Surrogate-model predictions

At the ML-predicted HSE06 level, the N_O-N_i complex in polar orthorhombic HfO2 shows a binding energy at E_F = mid-gap of 0.28 eV.